ML estimates for possibly hypothetical materials (not simulated directly):

With ML-r2SCAN shifted to the HSE06 gap, we obtain for ZnIn2SiN4 (No. 33) a predicted onset above band gap of 0.140 eV. With ML-DFT (r2SCAN), we obtain for intermetallic Ba3TiSn12 (No. 123) a highest plasma frequency of 3.85 eV. With ML-DFT (r2SCAN), we obtain for ScHfCr2C4 (P2/m) an interband ε2 (0.75 eV) of 30.0. With ML-DFT (r2SCAN), we obtain for Au6Ni2Bi (Immm) a permittivity at 633 nm (ε1) of -8.8. Calculations on MgTiTeO6 (No. 163) with ML-DFT (r2SCAN) yield a hole density of states mass of 11.5 m_e. Calculations on K4TeO2(PO4)2 (I4122) with ML-DFT (r2SCAN) yield an electronic polarisability of 22.8 Å³ per formula unit. Calculations on a (10-12)-oriented LaCr(PO4)2 surface (No. 164) with ML-DFT (r2SCAN) yield a filled surface states above valence top of 0.528 eV. With ML-r2SCAN and r2SCAN+rVV10, we obtain for Ca2SiS5 (No. 8) an electronic polarisability of 24.1 Å³ per formula unit. With ML-DFT (r2SCAN), we obtain for intermetallic In3AgZn4 (No. 47) an interband ε2 (5 eV) of 1.83. Calculations on substitutional Co on the Sc site in Cu2ScGaO4 (copper scandium gallium oxide) (No. 164) with ML-hybrid DFT (HSE06) (remark: further charges may be stable) yield a transition level below conduction band (0/-1) of 1.25 eV. With ML-DFT (r2SCAN), we obtain for SrCaAgF5 (strontium calcium silver fluoride) (No. 59) an elastic constant (C11) of 103 GPa. Calculations on CdZrF6 (cadmium hexafluorozirconate) (No. 148) with ML-r2SCAN+U yield a longitudinal sound speed of 2.69 km/s. Calculations on P2Te3O11 (No. 2) with ML-r2SCAN+rVV10 and r2SCAN yield a highest polar longitudinal frequency of 1197 cm-1. Calculations on Y4CdSb2S10 (No. 8) with ML-r2SCAN+rVV10 yield a cohesive energy with spin-orbit coupling of 4.75 eV/atom. Calculations on Ba2Al6InAs (R-3m) with ML-DFT (r2SCAN) yield an interband ε2 (0.75 eV) of 36.2. With ML-DFT (r2SCAN), we obtain for a (10-10)-oriented Ca2Nb3SbO12 surface (No. 169) a predicted gap at face of 2.51 eV. With ML-r2SCAN+rVV10 shifted to the HSE06 gap, we obtain for CdAl4P4Se (No. 8) a refractive index at long wavelengths of 2.66. Calculations on Ti4FeP4 (P321) with ML-DFT (r2SCAN) yield a largest atomic moment of 1.81 μB. With ML-DFT (r2SCAN), we obtain for intermetallic OsPt9Al2 (No. 123) a highest plasma frequency of 3.64 eV. With ML-DFT (r2SCAN), we obtain for La4Zn3Ga20FePd3Pt (Cm) a reflectance (650 nm) of 62.4 %. With ML-r2SCAN+rVV10, we obtain for Fm-3m Al(111) on Pnma CaTiO3(100) an interface dipole of 0.27 eV. With ML-DFT (r2SCAN), we obtain for Zr6VCu2BiIr2 (No. 123) a Young's modulus of 112 GPa. With ML-DFT (r2SCAN), we obtain for intermetallic Ba3Ga3Al8 (No. 71) an interband ε2 (1.5 eV) of 30.0. Calculations on ordered CdTe0.5Se0.5 (No. 115) with ML-DFT (r2SCAN) yield a r2SCAN gap without the coupling of 0.97 eV.